Surrogate-model predictions

Nb in Im-3m, S_Nb bound to a nearest-neighbour Nb vacancy, bcc
functional: ML-predicted r2SCAN
diffusion barrier: 1.12 eV

zinc-blende GaAs, Cr atom at an interstitial site, q = +2
functional: ML-estimated r2SCAN
migration barrier: 0.73 eV

4H-SiC, As on the Si sublattice directly beside a single Cu interstitial
functional: ML-HSE06
remark: shallow levels aren't counted
transition level above valence band (+2/+1): 2.11 eV

α-Al2O3, Hf on the Al sublattice and one As atom in place of a host Al atom side by side
functional: ML-estimated HSE06
binding energy (positive if they attract) (As_Al(-2) + Hf_Al(+1) → As_Al–Hf_Al(-1)): 2.06 eV